Estimates, from a fitted model

Columns: ML-estimated band gap [eV]; ML-estimated volume modulus [GPa]
La3Pb0.1Sn5.9N11 | 1.79 152
Si4P4Ir | 1.84 131
GaSb0.1As0.9 | 1.13 72
SrC6S8N6O10 | 3.35 13.1
KBiTe0.98Se0.02S [#166] | 0.84 33.8
Ca3Cu2O5S2Sc2 | 3.20 102
Sn0.9504Ge0.0396In0.02Ga0.02Te | 0.29 36.0
Pb0.82Sr0.18S | 1.18 51